According to ML-r²SCAN, tetragonal Y2OSe2 (P4/nmm, tetragonal) has a r2SCAN electronic dielectric constant of 6.70.